| crystal | space group | functional | remark | result |
|---|---|---|---|---|
| glassy 90.5Nb2O5–9.5GeO2 (mol%) | - | ML-r2SCAN with HSE06's shift | a learned potential made the glass; this method failed a lab check | estimated Tauc gap 4.15 eV |
| ordered Pd2In0.5Al0.5(010) slab | Pmn2_1 | an ML model of the study of adsorption in HSE06+D4 (starting from r2SCAN's structures) | - | adsorption energy of CO by HSE06+D4 -1.33 eV |
| glassy Si0.66Ta0.29Al0.05O1.243N0.585 | - | an ML model of a learned potential | - | density 4.22 g/cm³ |
| Sr2CaVPb2Au3 | P-3m1 | ML-r²SCAN | - | estimated band gap 0.00 eV |